ML-r2SCAN+rVV10 gives Se3Tb4 (R-3m) a G of 36.3 GPa.